Approximate values from a learned model for materials that may not exist (not simulated directly):

With ML-r²SCAN+rVV10, we obtain for a-Ta0.6Si0.31Ti0.09O2.3 (remark: a learned potential made the glass) a formation energy per atom of -3.02 eV/atom.
With ML-r²SCAN+rVV10, we obtain for PbNb2O6 (lead niobate) (space group R3m) a ΔE_f of -2.65 eV/atom.
Calculations on Bi2TeS2 (space group P4/mbm) with ML-r²SCAN+rVV10 yield a ΔE_f of -0.27 eV/atom.
With ML-r²SCANh, we obtain for Ti3Tl2ReO3F15 (space group P3m1) a clamped-ion dielectric permittivity ε(∞) of 2.60.
With ML-r²SCAN, we obtain for an AlTi electrode on a-SiO2 (remark: a learned potential made the glass) a work per unit area to separate the interface without relaxation of 1.24 J/m².
With ML-r²SCAN+rVV10 with HSE06 band edges, we obtain for rhombohedral NaHoS2(10-14) on a tetragonal HfO2(101) substrate (remark: 4f levels left out) an E_v(NaHoS2) - E_v(HfO2) of 2.12 eV.
Calculations on Be8CdN6 (space group Pm) with ML-r²SCAN yield a bulk elastic modulus of 187 GPa.
With ML-HSE, we obtain for a-SiYLaOxNy (Si:Y:La = 54:28:18, O:N = 79:21) (remark: a learned potential made the glass) a predicted E_gap (incl. tail states) of 4.57 eV.
Calculations on Zr2InN MAX phase with ML-r²SCAN, quasi-harmonic to first order yield a mean linear thermal expansion coefficient at 300 K from r2SCAN of 8.2 ppm/°C.
Calculations on Na3TeS3Br (space group R3m) with ML-r²SCAN yield an electron effective mass of 0.68 m_0.
With ML-r²SCAN, we obtain for the neutral V(O) defect in PbCaO3 (space group Pbam) (O-rich) an E_f of 1.87 eV.
Calculations on La4Zn2N (space group C2/m) with ML-r²SCAN yield a shear modulus G of 18.4 GPa.
Calculations on C10H20O4 (space group Pmc2_1) with ML-HSE yield a predicted band-gap energy of 7.14 eV.
Calculations on InSrSiN3 (space group P6_3) with ML-r²SCAN+rVV10 yield a predicted band-gap energy of 2.22 eV.
Calculations on the (1 1 0) facet of antipovite (Cu5O2(PO4)2) (from the bulk band edges) with ML-HSE yield an ionization energy of 7.78 eV.
With ML-HSE06+SOC, we obtain for the interface of MgS0.5Se0.4375Te0.0625 with In0.25Ga0.75As, (001) orientation, at the in-plane lattice constant of GaAs (remark: this method failed a lab check) an E_v(MgS0.5Se0.4375Te0.0625) - E_v(In0.25Ga0.75As) of -1.61 eV.
Calculations on NdAgCl4 (space group R3m) with ML-r²SCAN+rVV10 yield a hole mass of 3.7 m_0.
Calculations on Ba12AlInGa5Ni5 (space group P-42m) with ML-r²SCAN yield a ΔE_f of -0.27 eV/atom.
Calculations on K2CaTiO4 (space group Pmn2_1) with ML-r²SCAN yield a hole mass of 7.7 m_0.
With ML-r²SCAN, we obtain for Ce3Al3Bi6SbO22 (space group R3) a predicted band-gap energy of 1.87 eV.
With ML-r²SCAN, we obtain for TiFe2As (space group I4/mmm) a ΔE_f of -0.25 eV/atom.
Calculations on CCl3F (space group Pnma) with ML-HSE yield a predicted band-gap energy of 6.43 eV.
With ML-r²SCAN and r²SCAN+rVV10, we obtain for Na3TaTe4 (space group Pm-3m) a clamped-ion dielectric permittivity ε(∞) of 8.0.
Calculations on a Ti3Pd5 contact on 4H-SiC(0001) with ML-r²SCAN yield a specific interfacial energy of 1.50 J/m².